# Learned estimates of DFT results for known or invented materials

ML-r2SCAN meta-GGA run on BiZnAsS3 (Pmn21) finished: conduction-band effective mass along c = 0.59 m₀
ML-r²SCAN+U run on CoGaAlO4 (Cmcm) finished: θ_Debye = 561 K
ML-r2SCAN meta-GGA run on MgZr2Rh2 (P-6m2) finished: imaginary part of the dielectric constant due to interband transitions at 1.5 eV = 19.9
ML-r²SCAN+U run on MnVFeO6 (Pbcn), at 300 K finished: phonon thermal conductivity = 7.3 W/mK